Machine-learning estimates, not calculations

compound, case, method, result
rutile TiO₂, "interstitial vanadium diffusion, q = +2", surrogate HSE, migration barrier 1.59 eV
GaN, "interstitial F atom with charge +1, wurtzite", ML-r2SCAN, rate-limiting migration barrier 1.84 eV
bixbyite In2O3, "diffusing As interstitials, q = -1", ML-predicted r2SCAN, migration enthalpy 1.4 eV
hexagonal La2O3, "C in interstitial configuration, q = 0", ML-HSE06, kinetic barrier to long-range diffusion 1.69 eV